Machine-learning estimates, not calculations

Calculations on hexagonal Ru(0001) on an antifluorite Ir2P(100) substrate with ML-r2SCAN+rVV10 yield a work of separation of 5.52 J m⁻².
Calculations on orthorhombic PdSi(011) on a tetragonal BaHfN2(001) substrate with ML-r2SCAN+rVV10 (remark: this method failed a lab check: work of separation) yield a work of separation of 1.26 J m⁻².
Calculations on orthorhombic AlTaO4(010) on an orthorhombic Ca2Ge(100) substrate with ML-r2SCAN+rVV10 yield a work of separation of 1.44 J m⁻².
With ML-r2SCAN+rVV10, we obtain for P-3m1 Pr2O2S(01-11) on R3c BiAlO3(11-20) a work of separation of 1.34 J m⁻².
With ML-r2SCAN+rVV10, we obtain for tetragonal FePt(100) on a cubic TiW(100) [bcc (100)] substrate a work of separation of 5.19 J m⁻².
With ML-r2SCAN+rVV10, we obtain for hcp Er(10-11) on an antifluorite Be2C(111) substrate (remark: this method failed a lab check: work of separation) a work of separation of 1.84 J m⁻².
Calculations on fcc Cu(100) on a rock-salt LiI(100) substrate with ML-r2SCAN+rVV10 (remark: this method failed a lab check: work of separation) yield a work of separation of 0.58 J m⁻².
Calculations on hexagonal WC(10-10) on a rhombohedral PtTe(0001) substrate with ML-r2SCAN+rVV10 yield a work of separation of 1.08 J m⁻².